# ML estimates for known or invented materials

crystal & symmetry & system & theory & remark & result \\
\hline
In$_{10}$Zn$_{3}$Se$_{12}$S$_{6}$ & P$\bar{1}$ & - & ML-r2SCAN meta-GGA & - & total (electronic + ionic) dielectric constant 11.5 \\
TcW$_{12}$Sc$_{7}$O$_{48}$ & P1 & - & ML-r2SCAN meta-GGA & - & formation energy from the elements -2.70 eV per atom \\
CuAu(101)/Ti-terminated Ti$_{2}$AlN(0001) (211 MAX type) stack & - & - & ML-r2SCAN+rVV10 & this method failed a lab check & work of interfacial separation per unit area 4.30 J/m2 \\
Ba6In5N & R-3c & neutral Ba vacancy, Ba-rich & ML-r2SCAN meta-GGA & - & formation enthalpy 1.77 eV \\
CuTlO$_{2}$ & Cmc2$_{1}$ & - & ML-HSE06 hybrid DFT & - & ion-clamped dielectric constant 6.28 \\
Ru4Ta5O18 & P42/mnm & (110) surface & ML-r2SCAN meta-GGA & - & specific surface energy 1.42 J/m2 \\
SnInPd$_{5}$ & P4/mmm & - & ML-r2SCAN meta-GGA & - & free-carrier plasma frequency 5.35 eV \\
orthorhombic Ag$_{3}$Sn(001) on a hexagonal MoSe$_{2}$(0001) substrate & - & - & ML-r2SCAN+rVV10 with HSE06 band edges & this method failed a lab check & Schottky barrier Φ$_{n}$ 0.43 eV \\
C2H6SeSCl2 & Cm & (010) surface & ML-r2SCAN+rVV10 & - & specific surface energy 0.19 J/m2 \\
NaAg2CoF6 & R-3 & - & ML-r2SCAN meta-GGA & - & m$_{e}$* 14.1 m0 \\
PuAgBaSe$_{3}$ & P$\bar{1}$ & - & ML-r2SCAN+rVV10 & - & G-modulus 23.1 GPa \\
HfTiN & P41212 & Ti and Hf on each other's sites, charge: 0 & ML-r2SCAN meta-GGA & - & swap energy ΔE$_{swap}$ for two nearby atoms 0.45 eV \\